Estimates, from a fitted model

For each compound: ML-estimated highest zone-center phonon frequency [cm⁻¹]; ML-estimated characteristic Debye temperature [K]; ML-estimated volume per atom [Å³]
WOSe | 590 268 15.98
Ge<sub>2</sub>N<sub>3</sub>H | 1700 568 11.26
Na<sub>2</sub>Sb<sub>3</sub> | 200 177 30.9
Cs<sub>3</sub>ErBr<sub>6</sub> | 180 118 41.7
ZnTm<sub>2</sub>O<sub>4</sub> | 660 391 13.56
BaSn(AsO4)2 | 940 340 15.05
KNbGe<sub>3</sub>O<sub>9</sub> | 990 394 15.11
MgCr1.46Ir0.54O4 | 670 509 10.41